Machine-learning estimates, not calculations

## Fm-3m Co(110) on Cmcm CaAg(001)
surrogate r²SCAN+rVV10 results
work of separation: 2.33 J/m²

## Ti5Te4(110) grown on HfSi(001)
surrogate r²SCAN+rVV10 results
work of separation: 1.56 J/m²

## SrHfO3(001) (orthorhombic perovskite structure)/Pd(111) interface
surrogate r²SCAN+rVV10 results
remark: this method failed a lab check: a work of adhesion's change between two substrates
work of separation: 1.41 J/m²

## PtCoO2(11-20) grown on AlTaO4(010)
surrogate r²SCAN+rVV10 results
remark: this method failed a lab check: work of separation
work of separation: 1.87 J/m²

## P4/nmm InBi(001) on P63/mmc Cd(0001)
surrogate r²SCAN+rVV10 results
work of separation: 0.54 J/m²

## Ho(10-11) grown on ZrH2(112)
surrogate r²SCAN+rVV10 results
work of separation: 2.39 J/m²

## ScSi(010) grown on PtS(112)
surrogate r²SCAN+rVV10 results
remark: this method failed a lab check: work of separation
work of separation: 2.91 J/m²

## Ti-terminated PbTiO3(100) (tetragonal perovskite structure)/Al(001) interface
surrogate r²SCAN+rVV10 results
remark: this method failed a lab check: a work of adhesion's change between two substrates
work of separation: 1.26 J/m²

## Na(100) grown on NiAl(110)
surrogate r²SCAN+rVV10 results
work of separation: 1.23 J/m²

## Fm-3m Ir(100) on Pm-3m SrTiO3(100)
surrogate r²SCAN+rVV10 results
remark: this method failed a lab check: work of separation
work of separation: 2.94 J/m²

## C(110) (diamond structure)/Ni(001) interface
surrogate r²SCAN+rVV10 results
remark: this method failed its lab check
work of separation: 4.67 J/m²

## SrIn2P2(10-10) grown on InGaAs2(100) [zincblende (110)]
surrogate r²SCAN+rVV10 results
work of separation: 0.61 J/m²

## Cu(100) grown on SnS2(0001)
surrogate r²SCAN+rVV10 results
remark: this method failed a lab check: work of separation
work of separation: 1.39 J/m²

## Be(10-10) grown on MgF2(100)
surrogate r²SCAN+rVV10 results
remark: this method failed a lab check: work of separation
work of separation: 0.58 J/m²

## Fm-3m Cs2PbCl6(111) on P-3m1 MgI2(0001)
surrogate r²SCAN+rVV10 results
work of separation: 0.19 J/m²

## N-terminated TaN(0001) (tungsten carbide structure)/Ca(111) interface
surrogate r²SCAN+rVV10 results
remark: this method has passed no lab check, and failed one on pairs that react
work of separation: 4.53 J/m²

## Pd(111) on PbO(001) (litharge structure)
surrogate r²SCAN+rVV10 results
remark: this method failed a lab check: a work of adhesion's change between two substrates
work of separation: 1.32 J/m²

## KMgF3(110) (cubic perovskite structure)/Ca(111) interface
surrogate r²SCAN+rVV10 results
remark: this method failed a lab check: a work of adhesion's change between two substrates
work of separation: 0.63 J/m²

## P-3m1 Ta2C(01-11) on Pmmn RuB2(001)
surrogate r²SCAN+rVV10 results
work of separation: 4.59 J/m²

## I4/m Zr5Te4(100) on P4/mmm FePt(100)
surrogate r²SCAN+rVV10 results
work of separation: 2.82 J/m²

## TaB(101) (CrB structure)/Sb(0001) interface
surrogate r²SCAN+rVV10 results
remark: this method has passed no lab check, and failed one on pairs that react
work of separation: 1.55 J/m²

## P-3m1 Sc2C(01-11) on P4/mmm NbIr(110)
surrogate r²SCAN+rVV10 results
work of separation: 3.48 J/m²

## Nb3Au(100) grown on NiSi(001)
surrogate r²SCAN+rVV10 results
work of separation: 4.5 J/m²

## Im-3m Mo(100) on Pnma YF3(010)
surrogate r²SCAN+rVV10 results
remark: this method failed a lab check: work of separation
work of separation: 0.78 J/m²

## Rh2P(100) grown on SrP(10-10)
surrogate r²SCAN+rVV10 results
remark: this method failed a lab check: work of separation
work of separation: 3.09 J/m²

## R-3m MgAl2Se4(0001) on P63mc MgTe(10-10)
surrogate r²SCAN+rVV10 results
work of separation: 0.16 J/m²

## YbHg(110) grown on TaB2(0001)
surrogate r²SCAN+rVV10 results
work of separation: 2.77 J/m²

## Pt(110) grown on KMgH3(110)
surrogate r²SCAN+rVV10 results
remark: this method failed a lab check: work of separation
work of separation: 2.47 J/m²

## R-3m LiPb(11-20) on Pm-3m Sr3SnO(100)
surrogate r²SCAN+rVV10 results
work of separation: 1.16 J/m²

## Ag(100) grown on Nb5Se4(110)
surrogate r²SCAN+rVV10 results
work of separation: 1.27 J/m²

## CoB(001) grown on NiSi3P4(102)
surrogate r²SCAN+rVV10 results
remark: this method failed a lab check: work of separation
work of separation: 3.14 J/m²

## P6/mmm YbSi2(10-11) on C2/m TaTe2(20-1)
surrogate r²SCAN+rVV10 results
work of separation: 0.7 J/m²